Surrogate-model predictions

ML-r2SCAN+rVV10 predicts that Pm-3m RuAl(110) grown on P6_3/mmc SrAgP(10-14) (remark: this method failed a lab check: work of separation) has a work of separation of 2.17 J/m². ML-r2SCAN+rVV10 gives P4/mmm PdHg(110) grown on Fm-3m PbSe(110) (remark: this method failed a lab check: work of separation) a work of separation of 1.15 J/m². ML-r2SCAN+rVV10 predicts that Cmcm YSi(001) grown on I4/mmm Rb2HgO2(001) (remark: this method failed a lab check: work of separation) has a work of separation of 1.13 J/m². ML-r2SCAN+rVV10 gives Fd-3m LaPt2(110) grown on P6_3/mmc Nb2GaC(0001) a work of separation of 4.1 J/m². ML-r2SCAN+rVV10 predicts that Fm-3m PbTe(110) grown on Pm-3m Ca3SnO(110) has a work of separation of 1.24 J/m². ML-r2SCAN+rVV10 predicts that P63/mmc Hf2S(0001) on P63/mmc Zr3Al3C5(0001) has a work of separation of 4.3 J/m². ML-r2SCAN+rVV10 gives Pm-3m CuAu3(110) grown on Pm-3m NbIr3(110) a work of separation of 4.55 J/m². ML-r2SCAN+rVV10 predicts that I4/mmm Gd2BiO2(101) on P63/mmc MnAs(10-10) has a work of separation of 1.22 J/m².